To the reader: each result here is what a machine-learned model estimates the named functional would give, not a calculation or measurement. Some random noise has been added.

With the ML-r2SCAN functional, the dopant segregation energy for P at a site normally held by Si at the boundary between Si(001) and a film of amorphous AlO1.29N0.14 (remark: an idealized interface; a learned potential made the glass) works out to -0.5 eV.
System: Eu (bcc) on Si(001) with the Bi_Si substitutional defect at the interface (remark: an idealized interface); functional: ML-r2SCAN; segregation energy per dopant atom: -1.6 eV.
For the F monovacancy with a single Ti atom replacing Ca as its nearest neighbour in fluorite CaF2, we find the ML-HSE06 pair dissociation energy (energy needed to split the neutral pair into isolated neutral defects) to be -0.14 eV.
For the ScNi2Ga/Si(110) heterointerface hosting an extra Hf atom between lattice sites (remark: an idealized interface), the ML-r2SCAN dopant segregation energy (positive if the dopant prefers the semiconductor interior to every interface site) is -2.7 eV.
The bulk-to-interface segregation energy obtained with ML-r2SCAN for interstitial Ti located at the Si(111)/Zr boundary (remark: an idealized interface) is about -2.9 eV.
ML-r2SCAN+rVV10 | Au(111) in contact with TiN(110) (rock salt structure) across an interface containing O impurities at 1.1e15 cm⁻² (remark: this method has passed no lab check, and failed one on pairs that react) | relaxed work of separation | 0.3 J/m²
This section concerns one Sb atom in place of a host Si atom at the interface between Pd and SiGe(001) (remark: an idealized interface), whose interface segregation energy (lowest-energy interface site minus semiconductor bulk site) in ML-r2SCAN is -1.0 eV.
When an empty Si lattice site and Sb substituting for Si on neighbouring sites in SiC (F-43m) is treated with ML-HSE06, the binding energy (neutral pair relative to its separate neutral parts, positive if bound) is 2.27 eV.
The predicted attachment energy (one extra neutral interstitial joining a neutral cluster, positive if bound) for a vacant site bordered by one P in substitutional positions in silicon after capturing a single Zr interstitial, using ML-HSE06, is about 3.23 eV.
For a substitutional Sn atom in the interfacial region of RhBi/Si(001) (remark: an idealized interface), we find the ML-r2SCAN solute segregation energy (energy with the dopant at its preferred interface site less that with it in the semiconductor) to be -0.4 eV.
Modelling the V_As defect with Bi at a site normally held by B as its nearest neighbour in zinc-blende BAs with ML-HSE06, one finds that the binding energy (energy released when two neutral defects form a neutral pair) is 5.1 eV.
For the complex formed when the O interstitial joins a single Te3V defect in Si (Fd-3m), ML-HSE06 gives the incremental binding energy (separate cluster and interstitial minus the combined complex, all neutral) as about 0.7 eV.
ML-HSE06 predicts the pair stabilization energy (energy saved by combining two neutral defects into a neutral complex) for a complex of the Co-on-Si substitution and F on the Si sublattice at nearest-neighbour separation in SiGe, ordered as zinc blende (the real alloy is random) to be about 1.1 eV.
Evaluating the segregation energy per dopant atom for Sb occupying one Si site at the Rh2Si/SiGe(001) interface (remark: an idealized interface) with ML-r2SCAN gives -0.9 eV.
